ML estimates for materials that may not exist:

With ML-DFT (r2SCAN), we obtain for Si21.2Y11.5Ta4.5O47.2N15.7 glass (remark: a learned potential made the glass) a formation energy of -2.7 eV per atom.
With ML-DFT (r2SCAN), we obtain for one aluminum and one tin atom with their lattice sites swapped in Ba5Al5Sn (P-6m2) (charge: 0) a total energy change on exchanging the positions of two nearby atoms of 1.1 eV.
With ML-hybrid DFT (HSE06), we obtain for Cu3HfO5 (P21/c) an ion-clamped dielectric constant of 5.0.
With ML-hybrid DFT (HSE06), we obtain for a Re vacancy defect in TlCa2W2ReO12 (C2/c) (remark: further charges may be stable) a charge-state transition level (−/0) referenced to the VBM of 1.8 eV.
With ML-r²SCAN+rVV10 with HSE06 band edges, we obtain for monolayer α-In2Se3 (tetrahedral In down) on NbN(100) (remark: this method failed a lab check) an electron Schottky barrier of 0.0 eV.
Calculations on interstitial H in Na3Li3AlGaH12 (P4mm) with ML-r²SCAN with HSE06 band edges (remark: further charges may be stable) yield a charge-state transition level (0/+) referenced to the VBM of 2.6 eV.
Calculations on CeIrS4 (P2/m) with ML-r²SCAN+rVV10 yield a mh* of 1.5 mₑ.
Calculations on Ba4PdN2 (Cmcm) with ML-DFT (r2SCAN) yield an E_f of -0.5 eV per atom.
Calculations on amorphous Al83B17 oxide with ML-r²SCAN+rVV10 (remark: a learned potential made the glass) yield an E of 146 GPa.
Calculations on the (310) surface plane of K3BeF5 (I4/mcm) (from the bulk band edges) with ML-hybrid DFT (HSE06) yield a valence band maximum below the vacuum level of 7.5 eV.
Calculations on interstitial O in K3NaFe2O8 (C2/c) (in the growth that favours it most) with ML-r²SCAN with HSE06 band edges (remark: further charges may be stable) yield a formation energy (EF = Eg/2) of 1.5 eV.
With ML-r²SCAN+rVV10, we obtain for Sc7GaBi2O2 (I4/mmm) a bulk elastic modulus of 91 GPa.
Calculations on Zn2AgGe2P3O14 (R-3) with ML-DFT (r2SCAN) yield a me* of 0.4 mₑ.
With ML-RPBE, we obtain for the (110) surface of NiCu (Pnma) an Ead of N using RPBE of 0.1 eV.
With ML-r²SCAN+rVV10 with HSE06 band edges, we obtain for the Na2O(111)/Pt3Sn(111) interface an electron Schottky barrier of 2.3 eV.
With ML-r²SCAN+rVV10, we obtain for amorphous Ba88Al12 oxide (remark: a learned potential made the glass) a formation energy of -2.9 eV per atom.
With ML-DFT (PBEsol), we obtain for BaLaAg2O6 (P4/mmm) an electron-phonon resistivity at 300 K of 27 micro-ohm cm.
With ML-DFT (r2SCAN), we obtain for ScInAgIr2 (Cmcm) an estimated band gap Eg of 0.0 eV.
With ML-DFT (r2SCAN), we obtain for Hf4C3I2 (P-3m1) an estimated band gap Eg of 0.0 eV.
With ML-r²SCAN+rVV10 with HSE06 band edges, we obtain for a NaCl-type TmN(100)/rhombohedral Sb2Te3(0001) heterostructure (remark: 4f levels left out) a valence band offset of TmN with respect to Sb2Te3 of 0.2 eV.
With ML-DFT (r2SCAN), we obtain for Zr6RhZn (I4/mmm) a Drude plasma energy ħΩ_p of 3.2 eV.
Calculations on YPt3Cu6Au3 (Imm2) with ML-DFT (LDA) yield a bulk elastic modulus of 189 GPa.
With ML-DFT (r2SCAN), we obtain for the (0001) surface plane of ScAlCl2 (P63/mmc) a valence band maximum below the vacuum level of 4.5 eV.
With ML-DFT (r2SCAN), we obtain for Cs6Li4Ba5Ca5H30 (R3m) a G-modulus of 16 GPa.
With an ML model of a dielectric-dependent hybrid + SOC, we obtain for the β-Al0.75Ga1.25O3/β-Al1.5In0.25Ga0.25O3 heterojunction on β-Al1.25In0.25Ga0.5O3(001) (remark: this method failed a lab check) a conduction band offset of β-Al1.5In0.25Ga0.25O3 with respect to β-Al0.75Ga1.25O3 of 0.2 eV.
With ML-DFT (r2SCAN), we obtain for one carbon and one sulfur atom with their lattice sites swapped in Ti2CS (P63/mmc) (charge: 0) a total energy change on exchanging the positions of two nearby atoms of 3.6 eV.
With ML-r²SCAN with HSE06 band edges, we obtain for Sb substituting for Sn in In4Sn3O12 (P1) (at the defect's most favorable μ limit) (remark: further charges may be stable) a formation energy (EF = Eg/2) of -1.9 eV.
With ML-r²SCAN+rVV10, we obtain for the (100) surface plane of Ca2ZnAs2 (Ibam) an E_surf of 0.8 J/m².
Calculations on an orthorhombic Bi2GeO5(100)/HfO2(001) [Pbca] heterostructure, coincidence cell 2 with ML-r²SCAN+rVV10 with HSE06 band edges yield a valence band offset of Bi2GeO5 with respect to HfO2 of 0.5 eV.
With ML-r²SCAN+rVV10, we obtain for amorphous Si14S43Te43 (remark: a learned potential made the glass) an E of 16 GPa.
Calculations on MnMoPdSCl7 (P-1) with ML-DFT (r2SCAN) yield a G-modulus of 7 GPa.
Calculations on one chlorine and one niobium atom with their lattice sites swapped in NbO2Cl (niobium dioxide chloride) (P4/n) (charge: 0) with ML-DFT (r2SCAN) yield a total energy change on exchanging the positions of two nearby atoms of 6.6 eV.